Estimates, from a fitted model

Columns: ML-estimated volume per atom [Å³]; ML-estimated Debye characteristic temperature [K]; ML-estimated room-temperature thermal conductivity [W/(m K)]
CdCeC2O6F = 11.94 393 2.05
Cs2CuGe4O10 = 16.46 302 2.25
TaSbTe4O = 27.5 147 0.85
KBrO2F2 (Pca2_1) = 17.40 210 0.80
NaGaC4O8 = 12.04 383 2.34
Si0.75C0.25AsON2S2F5 = 16.71 198 1.32
SrEu6Ge7O24 (P2_1/m) = 13.77 381 3.76
Pb0.9Sr0.1S = 26.3 201 0.95